Approximate values from a learned model for known or invented materials (not calculations).

ML-r²SCAN shifted to the HSE06 gap run on trigonal PbRuGeO6 in P312 finished: onset of direct absorption at 10 per μm = 1.46 eV
ML-r²SCAN shifted to the HSE06 gap run on tetragonal Ag2SrPbF8 in I-4 finished: onset of direct absorption at 10 per μm = 2.23 eV
ML-r²SCAN shifted to the HSE06 gap run on orthorhombic Ga3CCl2F10 in Fdd2 finished: onset of direct absorption at 10 per μm = 5.32 eV
ML-r²SCAN+U shifted to the HSE06 gap run on tetragonal Ce12HfTi2O30 in I4/m finished: onset of direct absorption at 10 per μm = 3.81 eV
ML-r²SCAN+rVV10 shifted to the HSE06 gap run on monoclinic CaYAgS3 in P21/m finished: onset of direct absorption at 10 per μm = 3.63 eV
ML-r²SCAN+U shifted to the HSE06 gap run on triclinic BiTc5O10 in P1 finished: onset of direct absorption at 10 per μm = 1.31 eV
ML-r²SCAN+rVV10 shifted to the HSE06 gap run on Ca3PbI8 in R-3m finished: onset of direct absorption at 10 per μm = 4.22 eV
ML-r²SCAN+rVV10 shifted to the HSE06 gap run on orthorhombic C8H7N3S2 in P212121 finished: onset of direct absorption at 10 per μm = 3.58 eV
ML-r²SCAN+rVV10 shifted to the HSE06 gap run on triclinic InTl2NpCl6 in P-1 finished: onset of direct absorption at 10 per μm = 4.70 eV
ML-r²SCAN+U shifted to the HSE06 gap run on orthorhombic Ba2MnUO6 in Fdd2 finished: onset of direct absorption at 10 per μm = 3.80 eV
ML-r²SCAN+rVV10 shifted to the HSE06 gap run on tetragonal Rb2(N3)Cl in P4/mbm finished: onset of direct absorption at 10 per μm = 6.25 eV
ML-r²SCAN shifted to the HSE06 gap run on Ra2CeV3In3Se6O28 in R3 finished: onset of direct absorption at 10 per μm = 4.11 eV
ML-r²SCAN+rVV10 shifted to the HSE06 gap run on orthorhombic RbBeCl3 in Cmc21 finished: onset of direct absorption at 10 per μm = 8.09 eV
ML-r²SCAN shifted to the HSE06 gap run on triclinic Ba(PF6)F in P-1 finished: onset of direct absorption at 10 per μm = 10.36 eV
ML-r²SCAN shifted to the HSE06 gap run on SrAlH5 in Pm finished: onset of direct absorption at 10 per μm = 4.89 eV
ML-r²SCAN+rVV10 shifted to the HSE06 gap run on trigonal Ag3Sc7O12 in P-31m finished: onset of direct absorption at 10 per μm = 4.94 eV